Machine-learning estimates, not calculations

surrogate HSE06 predicts that Zn substituting for C immediately neighbouring Sb substituting for C in 4H-SiC (P63mc) has a binding energy, neutral complex from neutral partners of 2.7 eV.

ML-HSE06 predicts that a nearest-neighbor pair of a Re atom occupying a Hf site and I substituting for O in ferroelectric orthorhombic HfO2 has a Fermi-level-dependent binding energy at the conduction band's bottom of 0.88 eV.

estimated hybrid DFT (HSE06) gives a complex of vanadium in an interstitial position and a La substitutional on Ga in ZB gallium monoarsenide a complex binding energy for La(Ga)[0] + vanadium(i)[+2] ⇌ (La(Ga)-vanadium(i))[+2] (positive means attraction) of 0.24 eV.

ML-HSE06 gives As on Zn's site next to Si on Zn's site in wurtzite ZnO a fixed-charge binding energy (q = +3) of -0.82 eV.

ML-HSE06 hybrid DFT predicts that a pair made of substitutional N and vanadium in an interstitial position in diamond cubic Si (#227) has a binding energy (positive if they attract) (between neutral defects) of 2.32 eV.